Estimates, from a fitted model

Columns: ML-estimated characteristic Debye temperature [K]; ML-estimated polycrystalline shear modulus [GPa]; ML-estimated bulk modulus B [GPa]; ML-estimated thermal conductivity [W/(m K)]; ML-estimated melting temperature [kelvin]
Nb₀.₄La₀.₆ = 153 16 49 4.92 1247
LaPt₃Mg (P4/nmm) = 232 51 130 23.3 1772
Ir₀.₀₅Rh₁.₀₃Ge (P2₁3) = 348 65 170 2.77 1525
YbPdGe₃ = 238 31 90 17.9 1170
Er₄Co₇P₆ = 426 100 160 4.53 1873
RbCd = 105 4.0 9 8.6 518
Zn₂.₂₈Ir₀.₁₂Ge = 296 37 80 18.2 822
Ba0.2Sr0.8Pb3 = 133 17 37 14.3 975
La₀.₉Ce₀.₁Mn₀.₉₃Sb₂ = 230 32 60 5.7 1554
LaCrP₃ = 387 56 110 3.54 1580
YPd₂In = 238 36 110 27.0 1642
LaFeB₄ = 656 140 180 13.0 2189
BaLa₀.₉Fe₀.₁NiO₄ = 346 56 120 3.57 1744
Ti₃Al₀.₂₆Ga₀.₇₄ = 441 57 110 6.5 1717
PrErZrNbZn = 216 31 71 10.3 1279
AlSbTe₃ = 164 13 26 0.73 848
VRhIn = 289 56 150 4.81 1443
Eu₃B₄Ir₄ (I4̄3m) = 266 66 160 5.3 1912
Cu2CdGeS0.16Se3.84 = 236 23 65 1.78 1069
TmAlTe (P4/nmm) = 233 32 55 11.6 1770
La₃Ba = 130 12 18 9.2 1113
Sr₃Ga₂Ge₃O₁₂ = 493 65 120 3.79 1804
NdY₃Pt₅Rh₁₅ = 316 80 190 19.7 1975
LiBSe = 343 28 39 5.9 1106